These calculated values have been blurred a little, so none is exact

| Compound | Space group | Case | Functional | Remark | Result |
|---|---|---|---|---|---|
| HfSiO4 | I41/amd | P on Si's site next to Ti on Hf's site | approximate HSE06 hybrid DFT | - | binding energy (positive if they attract) (P_Si(-1) + Ti_Hf(-2) → P_Si–Ti_Hf(-3)) 0.19 eV |
| gallium(III) nitride (GaN) | - | Ge atom occupying a Ga lattice site neighboring an interstitial F atom (Ge_Ga–F_i) | approximate HSE06 hybrid DFT | F_i can rearrange into a lower defect | binding energy (positive if they attract) (between neutral defects) 3.06 eV |
| cubic diamond (carbon) | - | P at a substitutional site neighboring a native C interstitial (P_C–C_i) | approximate HSE06 hybrid DFT | - | binding energy (positive if they attract) (Fermi level at the valence band's top) -0.04 eV |
| sapphire (aluminium oxide) | - | C atom occupying an Al lattice site neighboring a Ge atom occupying an Al lattice site (C_Al–Ge_Al) | approximate HSE06 hybrid DFT | - | binding energy (positive if they attract) (between neutral defects) 2.43 eV |
| rhombohedral LaAlO3 | R-3c | Mg on Al's site next to N on O's site | approximate HSE06 hybrid DFT | Mg_Al–N_O(+1) has rearranged away from the named sites; the host may rearrange around Mg_Al–N_O(+1); the host may rearrange around N_O(+2) | binding energy (positive if they attract) (Mg_Al(-1) + N_O(+2) → Mg_Al–N_O(+1)) 0.66 eV |
| diamond cubic Si | Fd-3m | P on Si's site next to P on Si's site | approximate HSE06 hybrid DFT | - | binding energy (positive if they attract) (between neutral defects) 0.36 eV |
| IGZO (InGaZnO4) | #10 | Al atom occupying a Zn lattice site neighboring the Ga vacancy (Al_Zn–V_Ga), modeled as an ordered alloy | approximate HSE06 hybrid DFT | Al_Zn–v_Ga(-2) can rearrange into a lower defect; Al_Zn–v_Ga can rearrange into a lower defect; v_Ga can rearrange into a lower defect | binding energy (positive if they attract) (Fermi level at the conduction band's bottom) 1.21 eV |
| monoclinic zirconium oxide | - | Hf atom occupying a Zr lattice site neighboring the O vacancy (Hf_Zr–V_O) | approximate HSE06 hybrid DFT | - | binding energy (positive if they attract) (Fermi level at mid-gap) 0.14 eV |
| rutile titania | #136 | Ga atom occupying a Ti lattice site neighboring a Nb atom occupying a Ti lattice site (Ga_Ti–Nb_Ti) | approximate HSE06 hybrid DFT | sensitive to the host's soft mode | binding energy (positive if they attract) (Ga_Ti(0) + Nb_Ti(+1) → Ga_Ti–Nb_Ti(+1)) -0.58 eV |
| zinc telluride (ZnTe) | - | Cl atom occupying a Te lattice site neighboring a N atom occupying a Te lattice site (Cl_Te–N_Te) | approximate HSE06 hybrid DFT | - | binding energy (positive if they attract) (between neutral defects) 3.1 eV |
| aluminum nitride (AlN) | - | Si atom occupying an Al lattice site neighboring an Y atom occupying an Al lattice site (Si_Al–Y_Al) | approximate HSE06 hybrid DFT | - | binding energy (positive if they attract) (Si_Al(+1) + Y_Al(0) → Si_Al–Y_Al(+1)) 0.44 eV |
| alpha-quartz germanium oxide | - | Hf atom occupying a Ge lattice site neighboring a Si atom occupying a Ge lattice site (Hf_Ge–Si_Ge) | approximate HSE06 hybrid DFT | - | binding energy (positive if they attract) (between neutral defects) 0.5 eV |
| germanium (Ge) | - | In-vacancy complex (In_Ge–V_Ge) | approximate HSE06 hybrid DFT | - | binding energy (positive if they attract) (In_Ge(-1) + v_Ge(0) + h⁺ → In_Ge–v_Ge(0)) 1.39 eV |
| rutile stannic oxide | - | Ta atom occupying a Sn lattice site neighboring an interstitial H atom (Ta_Sn–H_i) | approximate HSE06 hybrid DFT | - | binding energy (positive if they attract) (between neutral defects) -0.57 eV |
| bixbyite indium sesquioxide | - | Zr atom occupying an In lattice site neighboring an interstitial F atom (Zr_In–F_i) | approximate HSE06 hybrid DFT | F_i can rearrange into a lower defect | binding energy (positive if they attract) (Zr_In(+1) + F_i(-1) → Zr_In–F_i(0)) 0.69 eV |
| alpha-quartz SiO2 | P3221 | C on O's site next to P on Si's site | approximate HSE06 hybrid DFT | - | binding energy (positive if they attract) (between neutral defects) 4 eV |
| ordered Hf0.5Zr0.5O2 | #7 | Si atom occupying a Hf lattice site neighboring a native O interstitial (Si_Hf–O_i), modeled as an ordered alloy | approximate HSE06 hybrid DFT | the host may rearrange around O_i(+2) | binding energy (positive if they attract) (Si_Hf(0) + O_i(+2) → Si_Hf–O_i(+2)) 1.34 eV |
| beta-Ga2O3 | C2/m | F on O's site next to N on O's site | approximate HSE06 hybrid DFT | F_O–N_O(+4) may not be converged | binding energy (positive if they attract) (Fermi level at the host's own trapped hole's level) -1.84 eV |
| BN | F-43m | C on B's site next to S on N's site | approximate HSE06 hybrid DFT | C_B–S_N(0) can rearrange into a lower defect; C_B–S_N can rearrange into a lower defect | binding energy (positive if they attract) (between neutral defects) 2.27 eV |
| 4H-silicon carbide | - | B atom occupying a Si lattice site neighboring a Ga atom occupying a Si lattice site (B_Si–Ga_Si) | approximate HSE06 hybrid DFT | - | binding energy (positive if they attract) (between neutral defects) 0.5 eV |
| C-type yttrium(III) oxide | - | F atom occupying an O lattice site neighboring the Y vacancy (F_O–V_Y) | approximate HSE06 hybrid DFT | - | binding energy (positive if they attract) (F_O(+1) + v_Y(-3) → F_O–v_Y(-2)) 1.39 eV |
| CuAu-I ordered In0.5Ga0.5As | - | C atom occupying an As lattice site neighboring a Zn atom occupying a Ga lattice site (C_As–Zn_Ga), modeled as an ordered alloy | approximate HSE06 hybrid DFT | - | binding energy (positive if they attract) (C_As(-1) + Zn_Ga(-1) → C_As–Zn_Ga(-2)) -0.34 eV |
| zinc-blende GaSb | F-43m | Be on Ga's site next to Te on Sb's site | approximate HSE06 hybrid DFT | - | binding energy (positive if they attract) (between neutral defects) 1.27 eV |
| monoclinic hafnium dioxide | - | Ba atom occupying a Hf lattice site neighboring an interstitial H atom (Ba_Hf–H_i) | approximate HSE06 hybrid DFT | the host may rearrange around Ba_Hf–H_i(+1); the host may rearrange around Ba_Hf(+1); a lower state of Ba_Hf(+1) may be missing | binding energy (positive if they attract) (Fermi level at the host's own trapped hole's level) -0.53 eV |
| zinc(II) oxide (ZnO) | - | N atom occupying an O lattice site neighboring an interstitial H atom (N_O–H_i) | approximate HSE06 hybrid DFT | N_O–H_i(+4) may not be converged; the host may rearrange around N_O(+3) | binding energy (positive if they attract) (N_O(+3) + H_i(+1) → N_O–H_i(+4)) -0.76 eV |
| hexagonal lanthanum(III) oxide | #164 | Si atom occupying a La lattice site neighboring the La vacancy (Si_La–V_La) | approximate HSE06 hybrid DFT | the host may rearrange around Si_La–v_La(-4); Si_La–v_La(-4) may not be converged; Si_La–v_La can rearrange into a lower defect | binding energy (positive if they attract) (Fermi level at the conduction band's bottom) 0.79 eV |
| antiferrodistortive strontium titanium oxide | - | Al atom occupying a Ti lattice site neighboring an interstitial H atom (Al_Ti–H_i) | approximate HSE06 hybrid DFT | sensitive to the host's soft mode; the perfect host can distort, which the reference lacks | binding energy (positive if they attract) (between neutral defects) 3.35 eV |
| MgO | Fm-3m | B on Mg's site next to a vacancy of O | approximate HSE06 hybrid DFT | B_Mg–v_O can rearrange into a lower defect | binding energy (positive if they attract) (B_Mg(-1) + v_O(0) → B_Mg–v_O(-1)) 1 eV |
| beta-silicon nitride | #176 | Mg atom occupying a Si lattice site neighboring a Mg atom occupying a Si lattice site (Mg_Si–Mg_Si) | approximate HSE06 hybrid DFT | the host may rearrange around Mg_Si–Mg_Si(-1) | binding energy (positive if they attract) (Mg_Si(-1) + Mg_Si(0) → Mg_Si–Mg_Si(-1)) 1.59 eV |